Estimated by a model fitted to DFT

| Compound | System | Method | Remark | Result |
|---|---|---|---|---|
| monoclinic HfO2 | W on Hf's site next to interstitial Cu | ML-predicted HSE06 | shallow levels aren't counted | +2/+1 charge-state transition energy above the VBM 3.24 eV |
| alpha-Al2O3 | lanthanum substituting for aluminum paired with a chlorine atom at an interstitial site | surrogate HSE06 | shallow levels aren't counted | E(+1/0) − E_VBM 3.31 eV |
| 4H-SiC | P on C's site next to Sb on C's site | surrogate HSE06 | shallow levels aren't counted | transition level above valence band (+2/0) 3.01 eV |